{"compound": "monoclinic Sn2Fe5V3O15", "space_group": "P2_1", "method": "ML-HSE06", "birefringence Δn": 0.133}